Estimated by a model fitted to DFT

Cmcm HfSi$_2$(010) on a Fm-3m LaN(100) substrate / ML-estimated r2SCAN+rVV10 (remark: this method failed a lab check: work of separation) / work of separation 3.6 J/m²